Estimates for ideal, clean interfaces

We ran ML-r2SCAN+rVV10 on Ru4Si3 (001) deposited on NbC (100) and found that its W_sep is 2.6 J/m². When I4/mcm Mo2B(211) on I41/amd YSi2(001) is calculated with ML-r2SCAN+rVV10, the W_sep is 3.6 J/m². We ran ML-r2SCAN+rVV10 on Co2FeAl (110) deposited on LaRu2 (100) and found that its W_sep is 3.5 J/m². When tetragonal YSi2 (001) deposited on K2MgH4 (001) is calculated with ML-r2SCAN+rVV10 (remark: this method failed a lab check: work of separation), the W_sep is 0.5 J/m². We ran ML-r2SCAN+rVV10 on K (100) deposited on YH2 (110) and found that its W_sep is 0.6 J/m². When Fm-3m Th(100) on P-6m2 TaN(10-11) is calculated with ML-r2SCAN+rVV10, the W_sep is 3.1 J/m². We ran ML-r2SCAN+rVV10 on Li(110) on Mo-ended Mo3Si(110) (A15 structure) (remark: this method has passed no lab check, and failed one on pairs that react) and found that its W_sep is 2.4 J/m². When LaNi2 (111) deposited on LiGa (100) is calculated with ML-r2SCAN+rVV10, the W_sep is 2.2 J/m². When P63/mmc C(0001) on P63/m Ti3Se4(10-10) is calculated with ML-r2SCAN+rVV10, the W_sep is 0.9 J/m². When NiAl (110) deposited on V-terminated V2AlC (0001) (211 MAX type) is calculated with ML-r2SCAN+rVV10 (remark: this method has passed no lab check, and failed one on pairs that react), the W_sep is 4.4 J/m². We ran ML-r2SCAN+rVV10 on CuPd (110) deposited on Li2SiO3 (100) (lithium metasilicate type) (remark: this method failed a lab check: a work of adhesion's change between two substrates) and found that its W_sep is 0.7 J/m². When MgPd (110) deposited on Nb2Se (100) is calculated with ML-r2SCAN+rVV10, the W_sep is 1.8 J/m². We ran ML-r2SCAN+rVV10 on P4/mbm V3B2(100) on Pm-3m Ti3InN(100) and found that its W_sep is 4.9 J/m². We ran ML-r2SCAN+rVV10 on PrScO3 (100) deposited on HfPdSn (110) and found that its W_sep is 1.9 J/m². When Si3Ge (210) [diamond structure (310)] deposited on SrAgP (10-12) is calculated with ML-r2SCAN+rVV10, the W_sep is 1.6 J/m². When GaS (0001) deposited on RbLaO2 (0001) is calculated with ML-r2SCAN+rVV10, the W_sep is 0.2 J/m². When Pm-3m Pd3Sn(111) on P63/mmc Zr3Al3C5(0001) is calculated with ML-r2SCAN+rVV10, the W_sep is 3.1 J/m². When ZrS2 (0001) deposited on CaCrO4 (100) is calculated with ML-r2SCAN+rVV10, the W_sep is 0.3 J/m². We ran ML-r2SCAN+rVV10 on TiAl3 (101) deposited on AgScSe2 (10-12) (remark: this method failed a lab check: work of separation) and found that its W_sep is 1.7 J/m². We ran ML-r2SCAN+rVV10 on TbZn (100) deposited on Ni3B (001) and found that its W_sep is 4.1 J/m². When Fe (110) deposited on MgCO3 (10−14) (calcite type) is calculated with ML-r2SCAN+rVV10 (remark: this method failed a lab check: a work of adhesion's change between two substrates), the W_sep is 0.6 J/m². When PdCoO2 (01-12) deposited on LaRh (010) is calculated with ML-r2SCAN+rVV10, the W_sep is 2.3 J/m². We ran ML-r2SCAN+rVV10 on Ir (111) deposited on WSi2 (110) (molybdenum disilicide type) (remark: this method has passed no lab check, and failed one on pairs that react) and found that its W_sep is 4.8 J/m². When ε-GaSe (0001) deposited on AlAsO4 (0001) is calculated with ML-r2SCAN+rVV10, the W_sep is 0.3 J/m². We ran ML-r2SCAN+rVV10 on PtSn2 (110) deposited on ZnSiAs2 (110) (remark: this method failed a lab check: work of separation) and found that its W_sep is 0.9 J/m². When TiTc (110) deposited on W2C (010) is calculated with ML-r2SCAN+rVV10, the W_sep is 5.3 J/m². We ran ML-r2SCAN+rVV10 on Pt3Si (110) deposited on RbTbSe2 (10-14) (remark: this method failed a lab check: work of separation) and found that its W_sep is 1.1 J/m². When P4/mmm CoPt(101) on P4/nmm CaHBr(001) is calculated with ML-r2SCAN+rVV10 (remark: this method failed a lab check: work of separation), the W_sep is 0.3 J/m². When TiSi2 (010) (Cmcm) deposited on TaNi2 (112) is calculated with ML-r2SCAN+rVV10, the W_sep is 4.8 J/m². We ran ML-r2SCAN+rVV10 on Fm-3m CaSe(100) on F-43m ZnTe(110) and found that its W_sep is 0.4 J/m². We ran ML-r2SCAN+rVV10 on P-3m1 SiTe2(0001) on P63/mmc WSe2(0001) (remark: this method failed a lab check: work of separation) and found that its W_sep is 0.3 J/m². We ran ML-r2SCAN+rVV10 on I4/mmm Mn2Au(110) on I4/m Nb4N5(100) and found that its W_sep is 2.2 J/m².